# Neural-network predictions for materials that may not exist (not calculations)

formula; theory; remark; electron barrier height [eV]
P6₃/mmc Dy(101̄0)/P3̄m1 TiS₂(0001) interface; ML-r²SCAN+rVV10 with HSE06 band edges; "this method failed a lab check; 4f levels left out"; 0.21
Fm3̄m Au(100)/P3̄m1 AgScSe₂(101̄0) interface; ML-r²SCAN+rVV10 with HSE06 band edges; this method failed a lab check; 0.81
I4/mmm WSi₂(110)/P2₁/m TiS₃(001) interface; ML-r²SCAN+rVV10 with HSE06 band edges; this method failed a lab check; 0.24
P6/mmm YSi₂(101̄1)/Pna2₁ MgSiN₂(010) interface; ML-r²SCAN+rVV10 with HSE06 band edges; this method failed a lab check; 2.63
P6₃/mmc Ti(0001)/Fm3̄m SrF₂(111) interface; ML-r²SCAN+rVV10 with HSE06 band edges; this method failed a lab check; 1.73
P6₃/mmc Tl(101̄1)/P6₃/mmc MoS₂(0001) interface; ML-r²SCAN+rVV10 with HSE06 band edges; this method failed a lab check; 0.34
Pm3̄m RuAl(100)/P4/nmm SnO(001) interface; ML-r²SCAN+rVV10 with HSE06 band edges; this method failed a lab check; -0.01
Pm-3m NiAl(110) on Fm-3m Na2Te(111); ML-r²SCAN+rVV10 with HSE06 band edges; this method failed a lab check; 1.45